At the ML-r2SCAN+rVV10 level, a samarium oxysulfide (0001)/tin dioxide (110) junction, fit 2 (remark: this method failed a lab check) shows an interfacial work of separation of 1.24 J m⁻². According to ML-r2SCAN+rVV10, a tetragonal barium titanate (110)/V$_2$B$_3$(111) junction (remark: this method failed a lab check) has an interfacial work of separation of 1.72 J m⁻². According to ML-r2SCAN+rVV10, Fm-3m ZrB12(100) on Fd-3m ZrW2(100) (remark: this method failed a lab check) has an interfacial work of separation of 5.85 J m⁻². According to ML-r2SCAN+rVV10, a BST50(100) [perovskite (110)]/BaAgSb(11$\bar{2}$0) junction (remark: this method failed a lab check) has an interfacial work of separation of 0.86 J m⁻². According to ML-r2SCAN+rVV10, a cubic cadmium selenide (110)/gold(111) junction (remark: this method failed a lab check) has an interfacial work of separation of 1.03 J m⁻². According to ML-r2SCAN+rVV10, a zirconium(0001)/CaMg$_2$As$_2$(0001) junction (remark: this method failed a lab check) has an interfacial work of separation of 1.64 J m⁻². According to ML-r2SCAN+rVV10, a barium telluride (100)/beryllium fluoride (10$\bar{1}$0) junction (remark: this method failed a lab check) has an interfacial work of separation of 0.69 J m⁻². At the ML-r2SCAN+rVV10 level, I-42m Ag2BaGeS4(100) on Pnma SnSe(100) (remark: this method failed a lab check) shows an interfacial work of separation of 0.30 J m⁻². According to ML-r2SCAN+rVV10, Fm-3m VN(100) on P21 Te2O5(100) (remark: this method failed a lab check) has an interfacial work of separation of 1.78 J m⁻². According to ML-r2SCAN+rVV10, a potassium oxide (110)/tin dioxide (100) junction, fit 3 (remark: this method failed a lab check) has an interfacial work of separation of 1.16 J m⁻². At the ML-r2SCAN+rVV10 level, a tetragonal lead titanate (100)/tungsten diselenide (0001) junction, fit 2 (remark: this method failed a lab check) shows an interfacial work of separation of 0.47 J m⁻². At the ML-r2SCAN+rVV10 level, F-43m BeTe(110) on I-42d CuGaSe2(101) (remark: this method failed a lab check) shows an interfacial work of separation of 0.48 J m⁻². At the ML-r2SCAN+rVV10 level, a gold(100)/Pd$_{20}$Te$_7$(11$\bar{2}$0) junction, fit 2 (remark: this method failed a lab check) shows an interfacial work of separation of 2.23 J m⁻². According to ML-r2SCAN+rVV10, a FeCo(110)/AlGa$_3$N$_4$(010) [wurtzite (11-20)] junction (remark: this method failed a lab check) has an interfacial work of separation of 2.33 J m⁻². According to ML-r2SCAN+rVV10, an iron diarsenide (001)/aluminum nitride (0001)A junction (remark: this method failed a lab check) has an interfacial work of separation of 2.82 J m⁻². At the ML-r2SCAN+rVV10 level, Pm-3m FeNi3(111) on Im-3m Ta(110) (remark: this method failed a lab check) shows an interfacial work of separation of 5.13 J m⁻². According to ML-r2SCAN+rVV10, a VTc(110)/scandium(III) telluride (001) junction (remark: this method failed a lab check) has an interfacial work of separation of 2.01 J m⁻². According to ML-r2SCAN+rVV10, an indium germanate (010)/triclinic HZO(110) [baddeleyite (110)] junction (remark: this method failed a lab check) has an interfacial work of separation of 2.18 J m⁻². According to ML-r2SCAN+rVV10, a magnesium tetraboride (100)/SrCuAs(0001) junction (remark: this method failed a lab check) has an interfacial work of separation of 1.54 J m⁻². According to ML-r2SCAN+rVV10, a K$_2$MgH$_4$(001)/Zr$_3$GeO$_8$(101) junction (remark: this method failed a lab check) has an interfacial work of separation of 1.12 J m⁻². At the ML-r2SCAN+rVV10 level, an AgScO$_2$(01$\bar{1}$2)/BaMg$_2$P$_2$(0001) junction (remark: this method failed a lab check) shows an interfacial work of separation of 1.11 J m⁻². According to ML-r2SCAN+rVV10, a Pt$_3$Si(10$\bar{1}$)/Ru$_5$Si$_3$(010) junction (remark: this method failed a lab check) has an interfacial work of separation of 3.99 J m⁻². According to ML-r2SCAN+rVV10, I4/mcm Zr2Si(211) on Pm-3m RbAu(110) (remark: this method failed a lab check) has an interfacial work of separation of 1.42 J m⁻². At the ML-r2SCAN+rVV10 level, a titanium trisulfide (001)/Cu$_2$CdSiTe$_4$(110) junction (remark: this method failed a lab check) shows an interfacial work of separation of 0.26 J m⁻².